# Properties predicted by machine learning for possibly hypothetical materials (not calculations)

We ran ML-r2SCAN + SOC on Cu2C4N2H4SI2 in P-1 and found that its SOC-corrected r2SCAN band gap is 0.95 eV.
When BaMnSeO6 in P312 is calculated with ML-r2SCAN+U, the high-frequency edge of the phonon DOS is 716 cm-1.